Estimates for ideal, clean interfaces

Formula; Theory; Remark; Interfacial work of separation [J m⁻²]
cubic ZrRu(100)/monoclinic ZrS3(001) stack; ML-predicted r²SCAN+rVV10; this method failed a lab check: work of separation; 3.69
cubic HfC(100)/L10 NbIr(100) stack; ML-predicted r²SCAN+rVV10; -; 3.8